Rough figures, taken from calculations and perturbed at random

Be on C's site next to O on C's site in diamond was studied in approximate HSE06, where its energy lowering upon pairing, Be_C(-1) + O_C(+1) → Be_C–O_C(0) equals 5.62 eV.

Si vacancy in α-quartz SiO2 was studied in approximate HSE06 (remark: the host may rearrange around v_Si(-2)), where its transition level below conduction band (0/-2) equals 3.75 eV.

The 1NN complex of substitutional Mn on the Ga site with C on the Ga sublattice in alpha-GaN was studied in approximate HSE06, where its binding energy, neutral complex from neutral partners equals 1.99 eV.

Within approximate HSE06, La on Ca's site next to a vacancy of F in alpha-CaF2 (remark: the host may rearrange around La_Ca(-1)) is found to have a binding energy of the -2 complex of 0.01 eV.

Within approximate HSE06, the Si vacancy directly beside the B-on-Si substitution in 3C-SiC [F-43m] (remark: B_Si–v_Si(+1) can rearrange into a lower defect; B_Si–v_Si(0) can rearrange into a lower defect; B_Si–v_Si can rearrange into a lower defect; at or just beyond a band edge in HSE06) is found to have a +1/0 level below the conduction band minimum of 2.2 eV.

The Ga_Al-Zn_Al pair in α-Al2O3 was studied in approximate HSE06, where its transition level for +1/0 relative to the VBM equals 0.6 eV.

Within approximate r2SCAN, interstitial Ta carrying total charge +2 in monoclinic HfO2 (unpaired electrons: 1) is found to have a migration enthalpy (along [1 0 1]) of 2.4 eV.

A vacancy on the In site in CuAu-I ordered InGaAs2 (an ordered alloy) was studied in approximate HSE06 (remark: v_In can rearrange into a lower defect; at or just beyond a band edge in HSE06), where its (-2/-3) level measured from the valence band maximum equals 0.7 eV.